To the reader: each result here is what a machine-learned model estimates the named functional would give, not a calculation or measurement. Some random noise has been added.

With exchange and correlation described by ML-predicted r²SCAN+rVV10, the relaxed separation energy per unit area for an interface holding S at 0.50 monolayer coverage between platinum (111) and gallium oxide (100) (β-gallia structure) (remark: this method failed a lab check: a work of adhesion's change between two substrates) is about 0.5 J/m2.
For ruthenium aluminide (110) on Sr-terminated strontium zirconate (101) (orthorhombic perovskite structure) with Ti at 0.25 monolayer coverage where the two meet (remark: this method failed a lab check: a work of adhesion's change between two substrates), ML-predicted r²SCAN+rVV10 gives the relaxed work of separation (impurity left on the energetically preferred surface) as about 2.0 J/m2.
In ML-predicted DFT-r2SCAN, the work of separation (relaxed, with the impurity staying on whichever surface gives the lower energy) associated with hafnium oxide (-111) (baddeleyite structure) coated with chromium (110), with a sheet density of 5.7e14 F atoms per cm² at the boundary (remark: not checked against measurements) is 1.3 J/m2.
Here the relaxed work of separation (impurity left on the energetically preferred surface) for copper (111) on yttrium oxide (110) (bixbyite structure) with H impurities at 2.5e14 cm⁻² trapped beneath the film (remark: not checked against measurements) is given by ML-predicted DFT-r2SCAN as 0.7 J/m2.
We report the ML-predicted DFT-r2SCAN relaxed separation work for the aluminum (111)-on-lithium oxide (111) (antifluorite structure) interface carrying a sheet density of 4.8e14 B atoms per cm² (remark: not checked against measurements) as 0.5 J/m2.
The table lists the ML-predicted DFT-HSE06 E_bind (energy released on pairing) for neutral pair from neutral constituents for a pair made of substitutional bismuth on the zinc site and substitutional nickel on the zinc site in cubic zinc telluride as 0.7 eV.
